Estimates for ideal, clean interfaces

We ran ML-r2SCAN+rVV10 on Fm-3m Rb2PtCl6(110) grown on Amm2 BaTiO3(010) and found that its work per unit area to separate the interface into two free surfaces is 0.32 J m⁻². When I41/a BaWO4(112) grown on R-3c Al2O3(01-12) is calculated with ML-r2SCAN+rVV10, the work per unit area to separate the interface into two free surfaces is 1.2 J m⁻². When P63/mmc K3Bi(0001) grown on R-3c LaAlO3(0001) is calculated with ML-r2SCAN+rVV10, the work per unit area to separate the interface into two free surfaces is 0.79 J m⁻². When P3121 AlPO4(0001) grown on P4/mmm Ca3BN3(110) is calculated with ML-r2SCAN+rVV10, the work per unit area to separate the interface into two free surfaces is 2.28 J m⁻². When Be(0001) on Bi2O3(−101) (bismite structure) is calculated with ML-r2SCAN+rVV10 (remark: this method failed a lab check: a work of adhesion's change between two substrates), the reversible work per unit area to separate the interface into two free surfaces is 1.53 J m⁻². We ran ML-r2SCAN+rVV10 on Fm-3m LaTe(100) grown on Cmcm CsCuO(100) (remark: this method failed a lab check: work of separation) and found that its work per unit area to separate the interface into two free surfaces is 0.82 J m⁻². When P63/mmc Ti2AlN(0001) grown on P41212 SiO2(001) is calculated with ML-r2SCAN+rVV10 (remark: this method failed a lab check: work of separation), the work per unit area to separate the interface into two free surfaces is 3.13 J m⁻². When I4/mcm Ta2Ni(110) grown on P-6m2 MoP(10-10) is calculated with ML-r2SCAN+rVV10, the work per unit area to separate the interface into two free surfaces is 4.52 J m⁻². When Fm-3m NdTe(100) grown on P6/mmm SrPd5(0001) is calculated with ML-r2SCAN+rVV10, the work per unit area to separate the interface into two free surfaces is 2.76 J m⁻². When P21/c ZrO2(110) grown on P212121 BaGeO3(001) is calculated with ML-r2SCAN+rVV10, the work per unit area to separate the interface into two free surfaces is 1.31 J m⁻². We ran ML-r2SCAN+rVV10 on Pnma IrGe(011) on I4/m Ga2Te5(100) (remark: this method failed a lab check: work of separation) and found that its work per unit area to separate the interface into two free surfaces is 0.83 J m⁻². When Fm-3m Cu(100) on I4/mmm Sr4P2O(110) is calculated with ML-r2SCAN+rVV10 (remark: this method failed a lab check: work of separation), the work per unit area to separate the interface into two free surfaces is 0.98 J m⁻². We ran ML-r2SCAN+rVV10 on Fm-3m LaMg3(110) on Pnma BeAl2O4(100) (remark: this method failed a lab check: work of separation) and found that its work per unit area to separate the interface into two free surfaces is 2.07 J m⁻². When Pm-3m TaIr3(110) grown on P63/mmc LaSeF(10-10) is calculated with ML-r2SCAN+rVV10 (remark: this method failed a lab check: work of separation), the work per unit area to separate the interface into two free surfaces is 1.14 J m⁻². When Pm-3m SrTiO3(110) grown on C2/c ZrMo2O8(001) is calculated with ML-r2SCAN+rVV10, the work per unit area to separate the interface into two free surfaces is 1.28 J m⁻². We ran ML-r2SCAN+rVV10 on Im-3m Nb(100) grown on Pca21 ZrO2(100) (remark: this method failed a lab check: work of separation) and found that its work per unit area to separate the interface into two free surfaces is 2.37 J m⁻².